# ML estimates for real and hypothetical materials

ML-r2SCAN+rVV10 with HSE06 band edges gives a Pd(111) coating on MgGa2O4(001) an n-type Schottky barrier of 2.13 eV.
ML-r2SCAN+rVV10 with HSE06 band edges predicts that Sc(0001) on ZrO2(001) (tetragonal zirconia structure) has an n-type Schottky barrier of 0.83 eV.
ML-r2SCAN+rVV10 with HSE06 band edges predicts that a Pd(111) coating on LiF(110) has an n-type Schottky barrier of 6.49 eV.
ML-r2SCAN+rVV10 with HSE06 band edges predicts that a Pd(111) coating on LaInO3(100) has an n-type Schottky barrier of 2.06 eV.
ML-r2SCAN+rVV10 with HSE06 band edges predicts that a Fe(110) coating on SnO(001) has an n-type Schottky barrier of -0.24 eV.
ML-r2SCAN+rVV10 with HSE06 band edges gives a Rh(001) coating on MgTiO3(10−14) an n-type Schottky barrier of 1.55 eV.
ML-r2SCAN+rVV10 with HSE06 band edges predicts that Cu(001) on Si3N4(0001) (α-silicon nitride structure) has an n-type Schottky barrier of 3.91 eV.
ML-r2SCAN+rVV10 with HSE06 band edges gives a Rh(001) coating on BaO-ended BaTiO3(001) an n-type Schottky barrier of 1.50 eV.